{"formula": "Ti3Ba electrode on amorphous HfO2, with 4.5 O/nm² at the interface", "xc": "ML-r²SCAN", "remark": "a learned potential made the glass", "work per unit area to separate the interface without relaxation [J/m2]": 2.8}